Machine-learning estimates, not calculations

| crystal | space group | system | method | remark | result |
|---|---|---|---|---|---|
| 4H-SiC | - | Se substituting for Si directly beside a single As atom replacing Si | surrogate HSE06 | shallow levels aren't counted | +3/+2 charge-state transition energy above the VBM 1.37 eV |
| zircon, ZrSiO4 | - | Be_Si-P_Si complex | ML-HSE06 | shallow levels aren't counted | (+1/0) level measured from the valence band maximum 1.15 eV |
| zinc-blende GaP | - | F on P's site next to Hf on Ga's site | estimated HSE06 | - | binding energy (positive if they attract) (F_P(+2) + Hf_Ga(+1) → F_P–Hf_Ga(+3)) -0.39 eV |
| MgO | Fm-3m | C_i defect immediately neighbouring In on the Mg sublattice | estimated HSE06 | - | binding energy (positive if they attract) (In_Mg(+1) + C_i(+2) → In_Mg–C_i(+3)) -0.86 eV |